Approximate values from a learned model for real and hypothetical materials (not simulated directly)

| crystal | symmetry | method | m_e* [mₑ] |
|---|---|---|---|
| K4TlVMo2O12 | P-3, no. 147 | ML-DFT-r2SCAN | 7 |
| Sr2LaScO5 | P1, no. 1 | ML-DFT-r2SCAN | 1.1 |
| Li7BiS2 | P2_1/c, no. 14 | ML-r2SCAN+rVV10 | 0.4 |
| Ag2GaCrO4 | P-3m1, no. 164 | ML-r2SCAN+U | 0.5 |
| AlTi3Si3O12N | R3 | ML-DFT-r2SCAN | 13 |
| CaAl2Si2O8 | P-3 | ML-DFT-r2SCAN | 0.5 |
| K3Zn2HF6 | I4/mmm | ML-DFT-r2SCAN | 0.6 |
| Ni(O2)(TeO3) | P2_12_12_1, no. 19 | ML-DFT-r2SCAN | 5 |
| Rb2BaZr2Se6 | C2/c, no. 15 | ML-r2SCAN+rVV10 | 1.1 |
| YCrTeO6 | P-31c | ML-r2SCAN+U | 1.4 |
| TmTe3O7Cl | P21/c | ML-r2SCAN+U+rVV10 | 1.6 |
| Nb3SF4Cl3 | P3m1, no. 156 | ML-r2SCAN+rVV10 | 6 |
| SrAu2GeSe2S2 | C2, no. 5 | ML-r2SCAN+rVV10 | 0.4 |
| RaSr3Pu4O12 | Cmcm, no. 63 | ML-DFT-r2SCAN | 8 |
| Rb6U3Si13Sn4Se4 | P-1, no. 2 | ML-r2SCAN+rVV10 | 3 |
| Ca2ReBi5S3O9 | I-4m2, no. 119 | ML-DFT-r2SCAN | 0.4 |